These calculated values have been blurred a little, so none is exact

compound & symmetry & case & theory & remark & result \\
\hline
BN & F$\bar{4}$3m & silicon–silicon complex (Si$_{\mathrm{B}}$–Si$_{\mathrm{B}}$) & approximate hybrid DFT (HSE06) & - & binding energy for neutral pair from neutral constituents (isolated defects minus complex) 2.22 eV \\
β-Si3N4 & P63/m & Ge on Si's site next to a vacancy of N & approximate hybrid DFT (HSE06) & - & binding energy for Ge$_{\mathrm{Si}}^{×}$ + V$_{\mathrm{N}}^{×}$ → (Ge$_{\mathrm{Si}}$–V$_{\mathrm{N}}$)$^{×}$ (isolated defects minus complex) 0.87 eV \\
GaAs & - & beryllium–oxygen complex (Be$_{\mathrm{Ga}}$–O$_{\mathrm{As}}$) & approximate hybrid DFT (HSE06) & the host may rearrange around Be_Ga–O_As(-2); the host may rearrange around O_As(-1) & binding energy for Be$_{\mathrm{Ga}}$′ + O$_{\mathrm{As}}$′ → (Be$_{\mathrm{Ga}}$–O$_{\mathrm{As}}$)′′ (isolated defects minus complex) -0.15 eV \\
corundum (Al$_2$O$_3$) & - & silicon–vacancy complex (Si$_{\mathrm{Al}}$–V$_{\mathrm{O}}$) & approximate hybrid DFT (HSE06) & Si_Al–v_O can rearrange into a lower defect & binding energy for Si$_{\mathrm{Al}}^{•}$ + V$_{\mathrm{O}}^{•}$ → (Si$_{\mathrm{Al}}$–V$_{\mathrm{O}}$)$^{••}$ (isolated defects minus complex) -0.22 eV \\
ordered crystalline InGaZnO$_4$ & - & interstitial titanium diffusion, +4 charge state & approximate hybrid DFT (HSE06) & In r2SCAN a form with the displaced host atom further from the guest, or the host further rearranged, lies up to 0.9 eV below the lowest compact form & migration barrier E$_m$ in the [0 1 0] direction 1.29 eV \\
GaN & - & lithium–lithium complex (Li$_{\mathrm{Ga}}$–Li$_{\mathrm{Ga}}$) & approximate hybrid DFT (HSE06) & the host may rearrange around Li_Ga–Li_Ga(-1) & binding energy for Li$_{\mathrm{Ga}}$′ + Li$_{\mathrm{Ga}}^{×}$ → (Li$_{\mathrm{Ga}}$–Li$_{\mathrm{Ga}}$)′ (isolated defects minus complex) 1.18 eV \\
Nb & - & vacancy-mediated indium diffusion on the niobium sublattice & approximate DFT (r2SCAN) & - & migration barrier in all three dimensions 0.59 eV \\
fluorite-type CaF$_2$ & - & interstitial oxygen diffusion, neutral & approximate DFT (r2SCAN) & - & migration barrier in all three dimensions 0.46 eV \\
tetragonal SrTiO$_3$ & - & interstitial cobalt diffusion, +2 charge state, unpaired electrons: 1 & approximate hybrid DFT (HSE06) & The search reached its limit of time before it had tried every likely hop, so a lower path is likelier than usual; If the spin changes on the way, to 3 unpaired electrons, the barrier in r2SCAN could be as low as 1.56 eV; If the spin changes on the way, to 3 unpaired electrons, the barrier in HSE06 could be as low as 1.48 eV & migration barrier in all three dimensions 1.84 eV \\
monoclinic HfO$_2$ & - & tantalum–nitrogen complex (Ta$_{\mathrm{Hf}}$–N$_{\mathrm{i}}$) & approximate hybrid DFT (HSE06) & Ta_Hf–N_i can rearrange into a lower defect & ε(+3/+2) − E$_v$ 1.73 eV \\
GeO2 & P42/mnm & Pd migration by the interstitial mechanism, rutile, charge +2 & approximate hybrid DFT (HSE06) & - & migration barrier E$_m$ in the [0 0 1] direction 1.36 eV \\
Ru & - & vacancy-mediated magnesium diffusion on the ruthenium sublattice & approximate DFT (r2SCAN) & - & migration barrier in all three dimensions 1.99 eV \\